# Values estimated by a neural network for known or invented materials

Compound; Functional; Remark; Result
amorphous As0.36Se0.64; ML-HSE; a learned potential made the glass; predicted E_gap (excl. tail states) 2.2 eV
amorphous Al0.69Si0.26Ti0.05O1.655; ML-r²SCAN; a learned potential made the glass; predicted Eg (with band tails) 3.3 eV
amorphous Ge0.13Si0.04As0.31S0.52; ML-r2SCAN+D3; a learned potential made the glass; predicted E_gap (excl. tail states) 2.0 eV
amorphous lanthanum silicon oxynitride (Si/(La+Si) = 0.48, N/(N+O) = 0.37); ML-HSE; a learned potential made the glass; predicted Eg (with band tails) 4.0 eV
amorphous In0.18Ga0.1Si0.28Se0.44; ML-r2SCAN+D3; a learned potential made the glass; predicted E_gap (excl. tail states) 1.6 eV
amorphous silicon magnesium oxynitride (Mg/(Si+Mg) = 0.22, N/(N+O) = 0.1); ML-HSE; a learned potential made the glass; predicted Eg (with band tails) 4.9 eV
amorphous Si0.12Sb0.15Se0.41S0.32; ML-r2SCAN+D3; a learned potential made the glass; predicted E_gap (excl. tail states) 1.7 eV
amorphous Si77Al23 oxynitride with 14% N; ML-HSE; a learned potential made the glass; predicted Eg (with band tails) 5.1 eV
amorphous Si42Sc29Sr29 oxide; ML-HSE; a learned potential made the glass; predicted Eg (with band tails) 5.5 eV
amorphous silicon aluminum oxynitride (Al/(Si+Al) = 0.09, N/(N+O) = 0.1); ML-r²SCAN; a learned potential made the glass; predicted Eg (with band tails) 4.4 eV
amorphous La0.79Y0.13Si0.08O1.54; ML-HSE; a learned potential made the glass; predicted Eg (with band tails) 4.8 eV
amorphous aluminum magnesium oxynitride (Mg/(Al+Mg) = 0.38, N/(N+O) = 0.08); ML-r²SCAN; a learned potential made the glass; predicted Eg (with band tails) 3.2 eV
amorphous Si0.03Sb0.2Se0.74S0.03; ML-r2SCAN+D3; a learned potential made the glass; predicted E_gap (excl. tail states) 1.1 eV
amorphous Te38Ga9Si18Se35; ML-r2SCAN+D3; a learned potential made the glass; predicted E_gap (excl. tail states) 1.4 eV
amorphous Si0.77Al0.17Ta0.06O1.94; ML-HSE; a learned potential made the glass; predicted Eg (with band tails) 5.5 eV
amorphous Si83La17 oxynitride with 22% N; ML-HSE; a learned potential made the glass; predicted Eg (with band tails) 4.7 eV
amorphous As21Sb20S59; ML-HSE; a learned potential made the glass; predicted E_gap (excl. tail states) 2.4 eV
amorphous Al0.62La0.25Si0.09Ti0.04O1.565; ML-r²SCAN; a learned potential made the glass; predicted Eg (with band tails) 3.7 eV
amorphous Al0.43Si0.37Mg0.2O1.585; ML-HSE; a learned potential made the glass; predicted Eg (with band tails) 5.4 eV
amorphous Ge0.16Se0.7S0.14; ML-HSE; a learned potential made the glass; predicted E_gap (excl. tail states) 2.4 eV
amorphous silicon aluminum oxynitride (Al/(Si+Al) = 0.14, N/(N+O) = 0.3); ML-HSE; a learned potential made the glass; predicted Eg (with band tails) 4.9 eV
amorphous S92Mg8 oxide; ML-HSE; a learned potential made the glass; predicted Eg (with band tails) 5.4 eV
amorphous Si0.12Se0.88; ML-r2SCAN+D3; a learned potential made the glass; predicted E_gap (excl. tail states) 1.8 eV
amorphous Ge10Sb7Se71S12; ML-r2SCAN+D3; a learned potential made the glass; predicted E_gap (excl. tail states) 1.6 eV
amorphous As20Sb27Si11Ge42; ML-r2SCAN+D3; a learned potential made the glass; predicted E_gap (excl. tail states) 1.2 eV
amorphous As51Y49 oxide; ML-r²SCAN; a learned potential made the glass; predicted Eg (with band tails) 3.8 eV
amorphous Sb0.35S0.65; ML-HSE; a learned potential made the glass; predicted E_gap (excl. tail states) 2.1 eV
amorphous Mg0.47Al0.42Si0.11O1.32; ML-HSE; a learned potential made the glass; predicted Eg (with band tails) 4.9 eV
amorphous Al0.39Ta0.38La0.23O1.88; ML-HSE; a learned potential made the glass; predicted Eg (with band tails) 5.1 eV
amorphous Ge0.45Sb0.21Te0.34; ML-HSE; a learned potential made the glass; predicted E_gap (excl. tail states) 1.2 eV
amorphous Ta0.51Al0.29La0.15Si0.05O2.035; ML-r²SCAN; a learned potential made the glass; predicted Eg (with band tails) 3.9 eV
amorphous Mg53Si39Sc8 oxide; ML-r²SCAN; a learned potential made the glass; predicted Eg (with band tails) 4.3 eV